Wherever a method is named below, the value is a machine-learned estimate of what it would give, not a calculation or measurement. Some random noise has been added.

Within estimated r2SCAN meta-GGA, the relaxed work of adhesion for Au(111) on NbSi2(11-21) (C40 structure) with titanium at an areal density of 7.8 nm^-2 where the two meet (remark: not checked against measurements) comes to 3.0 J/m².
The estimated r2SCAN meta-GGA data give the relaxed separation work for Ti(0001) on AlF3(10-10) (rhombohedral trifluoride structure) with 4.2 atoms/nm² of fluorine where the two meet (remark: not checked against measurements) as about 0.9 J/m².
For the relaxed film-substrate work of separation for W(110)/Ta-ended TaN(0001) (tungsten carbide structure) with fluorine at 13.5 atoms per nm² between film and substrate (remark: this method has passed no lab check, and failed one on pairs that react), the estimated r2SCAN+rVV10 value is 0.48 J/m².
When boron at a site normally held by Si at the boundary between Si(111) and a film of Ni3Sn4 (relaxed from COD 2106093) (remark: an idealized interface) is treated with estimated r2SCAN meta-GGA, the interfacial segregation energy is about -0.4 eV.
Entry for an interstitial platinum atom bound to a monovacancy with one P substituted in its first shell in Ge (remark: all defects neutral): estimated HSE06 hybrid DFT binding energy of the added interstitial = 3.79 eV.
The value we adopt for the estimated r2SCAN+rVV10 relaxed work of separation of RuB2(110) (ruthenium diboride structure) coated with Sb(0001), with 1.1e15 carbon atoms per square centimetre at the boundary (remark: this method has passed no lab check, and failed one on pairs that react) is 0.3 J/m².
We report the estimated r2SCAN meta-GGA relaxed work of separation for the Ta(110)/Sc2O3(110) (bixbyite structure) boundary decorated with zirconium impurities at 4.4e14 cm⁻² (remark: not checked against measurements) as 2.0 J/m².
Using estimated HSE06 hybrid DFT, we find that the binding energy (energy released when two neutral defects form a neutral pair) for the nearest-neighbour configuration of one hydrogen atom adsorbed on the sheet and rhenium at a site normally held by Te in 1L MoTe2 is 2.6 eV.
Modelling a V<sub>C</sub>-Cd<sub>Si</sub> pair in 4H-SiC (P6<sub>3</sub>mc, hexagonal) with estimated HSE06 hybrid DFT, one finds that the binding energy (positive if they attract) (between neutral defects) is about 5.1 eV.
Property: work of separation; system: RuAl(110) in contact with In2O3(110) (bixbyite structure) across an interface containing fluorine at a dose of 1.1e15 cm^-2 (remark: not checked against measurements); estimated r2SCAN meta-GGA value: 1.3 J/m².
When Al-ended V2AlC(0001) (211 MAX structure) coated with TiN(001), with 7.0e14 atoms/cm² of boron at the boundary (remark: not checked against measurements) is treated with estimated r2SCAN meta-GGA, the relaxed film-substrate work of separation is about 1.4 J/m².
For the Pd–Cl complex ($\mathrm{Pd_{i}}$–$\mathrm{Cl_{As}}$) in zinc blende aluminum arsenide (F-43m, #216), the pair binding energy for neutral pair from neutral constituents (positive means attraction) at the estimated HSE06 hybrid DFT level of theory is about 1.31 eV.
When the vacancy-centred Sn3V cluster in diamond cubic Si (Fd-3m) with the copper interstitial attached (remark: all defects neutral) is treated with estimated HSE06 hybrid DFT, the stepwise interstitial binding energy is 2.42 eV.
At the estimated r2SCAN meta-GGA level, the solute segregation energy (energy with the dopant at its preferred interface site less that with it in the semiconductor) for an interface between ErAs and Ge(110) containing the scandium interstitial (remark: an idealized interface) is -1.0 eV.
Q: What is the estimated r2SCAN meta-GGA segregation energy (negative when the best interface site is more stable than a site inside the semiconductor) for the Al_i defect located at the Si(001)/Sc3Si5 boundary (remark: an idealized interface)? A: about -0.6 eV.
